Q: What does ML-r2SCAN give for Au alloyed with H (T = 600 K)?
A: The ΔG_seg (bulk → GB) is -0.13 eV.

Task: estimate the ML-r²SCAN+rVV10 result for MgIn2Te2Se2 (space group C2).
Answer: hole effective mass m_p* 0.62 m_e

Q: What does ML-r²SCAN+U give for Cs3RbMgCrO8 (space group P3m1)?
A: The shear modulus is 11.3 GPa.

Q: What does an ML model of a learned potential give for glassy As₅₈Se₃₂Ge₁₀?
A: The ρ is 4.39 g/cm³.

Task: estimate the ML-r²SCAN+rVV10 result for C₁₀H₁₁IO₃ (space group Cc).
Answer: average electron effective mass 6.7 m_e

Q: What does ML-r2SCAN give for a (001) slab of PtCu₃Au (space group C2/c)?
A: The workfunction is 4.94 eV.

Q: What does ML-r²SCAN+U+rVV10 give for NaMnVF7 (space group Cc)?
A: The shear modulus is 19.9 GPa.

Q: What does ML-r2SCAN give for Be₈GeSe₈S₂ (space group P3m1)?
A: The bulk modulus B is 75 GPa.

Task: estimate the ML-PBEsol result for a (401) slab of Sc₄MoAg₃ (space group Cmcm).
Answer: surface energy per unit area 1.38 J m⁻²

Q: What does ML-r2SCAN give for ScIr on InAs(110)?
A: The interfacial energy per unit area (γ_int) is 0.40 J m⁻².

Task: estimate the ML-HSE06 on a learned potential's paths result for vacancy-mediated sulfur self-diffusion in Ba₂Cu₃S₅ (space group Cmmm) (ion charge: -2, path: the easiest).
Answer: diffusion energy barrier 0.71 eV

Q: What does ML-r2SCAN give for LiAuAs (space group F-43m)?
A: The estimated E_g is 0.00 eV.

Task: estimate the ML-r2SCAN result for Na2ZrSe3 (space group C2/m).
Answer: ε_elec from r2SCAN 6.52

Q: What does ML-r²SCAN+rVV10 give for NaSbI₄ (space group C2/m) (at T = 300 K)?
A: The lattice thermal conductivity without isotope scattering is 0.76 W m⁻¹ K⁻¹.

Task: estimate the ML-HSE06 result for amorphous Sb72Ta28 oxynitride with 40% N (remark: a learned potential made the glass).
Answer: estimated E_g (with band tails) 2.67 eV

Task: estimate the ML-r2SCAN result for a (001) slab of AcCu₈Tl₇O₁₆ (space group P2/m).
Answer: surface energy per unit area 0.41 J m⁻²